Neural-network predictions for known or invented materials (not first-principles results).

With ML-r²SCAN, we obtain for Ca2Ga3In6 (space group P-62m) a square root of the mean-square Fermi velocity of 6.5 ×10⁵ m/s.

Calculations on Hf3PdO (space group Cmcm) with ML-r²SCAN yield a square root of the mean-square Fermi velocity of 3.7 ×10⁵ m/s.

With ML-r²SCAN, we obtain for MgVIn2 (space group P4/mmm) a square root of the mean-square Fermi velocity of 4.7 ×10⁵ m/s.

Calculations on Ca2NiP2 (space group P-62m) with ML-r²SCAN yield a square root of the mean-square Fermi velocity of 3.7 ×10⁵ m/s.